Task: estimate the ML-HSE06 + SOC result for In0.25Ga0.75P/Al0.375Ga0.625P on GaAs(110) (remark: this method failed a lab check).
Answer: hole barrier from the first layer into the second 0.14 eV

Task: estimate the ML-HSE06 + SOC result for the Ge0.46875Si0.53125/Si0.5625Ge0.34375Sn0.09375 heterojunction, strained to Ge0.9Sn0.1 (110) (remark: this method failed a lab check).
Answer: hole barrier from the first layer into the second -0.01 eV

Task: estimate the ML-HSE06 + SOC result for the Ga0.5625In0.4375P/Al0.5625Ga0.4375P0.8125Sb0.1875 heterojunction, strained to GaAs (001) (remark: this method failed a lab check).
Answer: hole barrier from the first layer into the second -0.20 eV

Task: estimate the ML-HSE06 + SOC result for the In0.5Ga0.5As0.9375Sb0.0625/Al0.75In0.25As heterojunction, strained to InSb (001) (remark: this method failed a lab check).
Answer: hole barrier from the first layer into the second 0.30 eV